Learned estimates of DFT results for real and hypothetical materials (not simulated directly):

ML-HSE run on Al2CoF12 (P-1), (001) surface, from the bulk band edges finished: E_vac − E_VBM = 11.36 eV
ML-HSE run on Rb3GaSb2 (Ibam), (011) surface plane, from the bulk band edges finished: E_vac − E_VBM = 3.14 eV